Calculated results with some random noise added

approximate HSE06 predicts that the nearest-neighbour pair of substitutional Lu on the Hf site and Ti occupying one Hf site in m-HfO2 has a complex binding energy, Lu_Hf(0) + Ti_Hf(0) → Lu_Hf–Ti_Hf(0) of 0.02 eV.

approximate HSE06 gives Zr substituting for Al next to a missing Al atom in wurtzite AlN a ε(+1/0) above the valence band maximum of 0.4 eV.

approximate HSE06 predicts that the Ga_Sb-Si_Sb complex in zinc-blende GaSb [F-43m] (remark: Ga_Sb(0) may not be converged) has a binding energy when E_F lies at the valence band's top of -0.13 eV.

approximate HSE06 gives one Mg atom in place of a host C atom as a nearest neighbour of a single Sn atom replacing C in C [Fd-3m] a transition level above valence band (+2/+1) of 0.68 eV.

approximate HSE06 gives O on P's site next to a vacancy of Ga in cubic GaP (remark: v_Ga can rearrange into a lower defect) a Fermi-level-dependent binding energy at mid-gap of 2.68 eV.

approximate HSE06 predicts that the nearest-neighbour pair of an interstitial O atom and the C-on-Si substitution in 4H-SiC [P63mc] (remark: C_Si–O_i can rearrange into a lower defect) has a binding energy (positive if they attract) (between neutral defects) of 1.28 eV.

approximate HSE06 predicts that B substituting for Si and interstitial H side by side in hafnon (HfSiO4) has a fixed-charge binding energy (q = 0) of 1.17 eV.

approximate HSE06 gives substitutional B on the N site immediately neighbouring Al on the B sublattice in h-BN [P63/mmc] a transition level above valence band (+1/0) of 1.42 eV.